ML-r2SCAN predicts that amorphous SiO2/HfO2 with an oxide layer of 75% Dy and 25% Ge (remark: a learned potential made the glass; this method failed a lab check; the HfO2 is largely crystalline) has a threshold voltage shift of -0.31 V. ML-r2SCAN+U predicts that MnFeGa₂Rh₄O₁₂ (P1, #1) has a modulus of rigidity (G) of 85 GPa. ML-r2SCAN predicts that Mg2AlGe2P5 (P21/m) (at 300 K) has a lattice thermal conductivity κl in the absence of isotopic disorder of 14 W/(m·K). ML-r2SCAN predicts that YIr₂PdB (P4/mmm, #123) has a formation enthalpy of -0.7 eV/atom. ML-r2SCAN+U gives TlCuO (I41/a) a formation enthalpy of -0.6 eV/atom. ML-r2SCAN predicts that EuPt₄In (F-43m, #216) has a Drude plasma frequency of 3.3 eV. ML-r2SCAN gives Ca(BF₄)F (R-3, #148) a modulus of rigidity (G) of 11 GPa. ML-r2SCAN on a learned potential's paths predicts that vacancy-mediated O self-diffusion in pyrochlore Sc₂Ge₂O₇ (ion charge: -2, path: the easiest) has a migration energy of 0.7 eV. ML-r2SCAN gives Ti₇VB₆Au₃ (C2, #5) a formation enthalpy of -0.7 eV/atom. ML-r2SCAN predicts that Mn₂PdN (R-3m, #166) has a formation enthalpy of -0.5 eV/atom. ML-r2SCAN+U on a learned potential's paths predicts that vacancy-mediated O self-diffusion in double perovskite Sr₂CrSbO₆ (I4/m, #87) (ion charge: -2, path: the easiest) has a migration energy of 0.9 eV. ML-r2SCANh predicts that BaHgTi₂O₆ (P4/mmm, #123) has an ε_inf of 6.4.